ML-r2SCAN gives Ti$_5$CrFe$_8$Cu$_5$Pt in I4/m, No. 87 a stiffness coefficient c$_{33}$ of 207 GPa. ML-r²SCAN+rVV10 and r²SCAN gives Na$_2$Se$_3$ in Cmc2$_1$, No. 36 a stiffness coefficient c$_{33}$ of 41 GPa. ML-r2SCAN gives FeRh$_3$Sb$_{12}$ in R$\bar{3}$, No. 148 a stiffness coefficient c$_{33}$ of 163 GPa. ML-r²SCAN+U predicts that Ca$_2$MnPtO$_6$ in Pna2$_1$, No. 33 has a stiffness coefficient c$_{33}$ of 268 GPa. ML-r2SCAN predicts that Sc$_3$NiGa$_2$Al$_3$ in P$\bar{6}$2m, No. 189 has a stiffness coefficient c$_{33}$ of 187 GPa. ML-r2SCAN gives Tl$_2$In$_2$B$_2$P$_4$O$_{16}$(OH)$_2$ in P$\bar{1}$, No. 2 a stiffness coefficient c$_{33}$ of 89 GPa. ML-r²SCAN+U gives Pu$_2$WO$_6$ in C2/m, No. 12 a stiffness coefficient c$_{33}$ of 233 GPa. ML-r²SCAN+U predicts that CaMg6Nb2V2O12 in P4/mmm has a stiffness coefficient c$_{33}$ of 313 GPa. ML-r²SCAN+U gives CoAlRhO$_4$ in P4$_1$22, No. 91 a stiffness coefficient c$_{33}$ of 272 GPa. ML-r2SCAN gives InTa$_2$S$_4$ in Imm2, No. 44 a stiffness coefficient c$_{33}$ of 92 GPa. ML-r²SCAN+rVV10 gives Ba$_3$Sb$_2$ in R$\bar{3}$c, No. 167 a stiffness coefficient c$_{33}$ of 33 GPa. ML-r²SCAN+rVV10 predicts that Sr$_6$In$_5$As$_{25}$N$_4$ in R$\bar{3}$m, No. 166 has a stiffness coefficient c$_{33}$ of 86 GPa. ML-r²SCAN+U gives Li2AlCrO4 in P2/m a stiffness coefficient c$_{33}$ of 283 GPa. ML-r2SCAN predicts that InPbSe in Pmn2$_1$, No. 31 has a stiffness coefficient c$_{33}$ of 53 GPa. ML-r²SCAN+U gives In$_2$Ti$_5$O$_{13}$ in P$\bar{1}$, No. 2 a stiffness coefficient c$_{33}$ of 292 GPa. ML-r2SCAN predicts that Ca$_5$Al$_{10}$Ni$_{12}$Rh$_3$ in P4mm, No. 99 has a stiffness coefficient c$_{33}$ of 142 GPa. ML-r2SCAN predicts that Y3Sr5 in Cmmm has a stiffness coefficient c$_{33}$ of 28 GPa. ML-r2SCAN gives Co$_9$Pd$_3$W in P31m, No. 157 a stiffness coefficient c$_{33}$ of 340 GPa. ML-r²SCAN+rVV10 predicts that Sr10Bi4O3 in I4/mmm has a stiffness coefficient c$_{33}$ of 75 GPa. ML-r2SCAN gives Sr$_2$Cu$_3$Ni$_3$Sn$_4$Pt$_2$ in P$\bar{3}$m1, No. 164 a stiffness coefficient c$_{33}$ of 103 GPa. ML-r2SCAN gives BaCu$_2$Pd$_9$Au$_2$ in Cm, No. 8 a stiffness coefficient c$_{33}$ of 195 GPa. ML-r2SCAN predicts that Ni$_2$V$_3$Ag in R$\bar{3}$m, No. 166 has a stiffness coefficient c$_{33}$ of 261 GPa. ML-r2SCAN gives YAu$_7$As$_2$ in I4/mmm, No. 139 a stiffness coefficient c$_{33}$ of 147 GPa. ML-r2SCAN predicts that Ta$_3$TiAl$_2$Si$_5$ in R$\bar{3}$, No. 148 has a stiffness coefficient c$_{33}$ of 350 GPa. ML-r2SCAN predicts that YGaAg$_2$ in P4/mmm, No. 123 has a stiffness coefficient c$_{33}$ of 114 GPa. ML-r2SCAN predicts that YPdSb in Pnma, No. 62 has a stiffness coefficient c$_{33}$ of 168 GPa. ML-r2SCAN predicts that Hf$_3$Mg$_4$Pd$_4$ in Immm, No. 71 has a stiffness coefficient c$_{33}$ of 147 GPa. ML-r2SCAN predicts that BaPdPt$_2$ in C2/m, No. 12 has a stiffness coefficient c$_{33}$ of 183 GPa. ML-r2SCAN predicts that N$_3$Fe$_2$Co in P4/mmm, No. 123 has a stiffness coefficient c$_{33}$ of 321 GPa. ML-r²SCAN+rVV10 and r²SCAN predicts that Ca$_4$As$_2$S in I$\bar{4}$2d, No. 122 has a stiffness coefficient c$_{33}$ of 104 GPa. ML-r2SCAN gives K3Rb2LiTeO6 in Cc a stiffness coefficient c$_{33}$ of 82 GPa. ML-r²SCAN+U predicts that CsBa2Cr2F11 in I4/mmm has a stiffness coefficient c$_{33}$ of 89 GPa.